Surrogate-model predictions for possibly hypothetical materials (not simulated directly):

ML-r2SCAN+rVV10 gives Be(0001) on HfN(001) (rock salt structure) an interfacial distance of 2.38 Å.
ML-r2SCAN meta-GGA gives CaBeO$_{2}$ (calcium beryllium oxide) (No. 59) (temp. 300 K) a κ$_{ph}$ ∥ c of 5.4 W/m·K.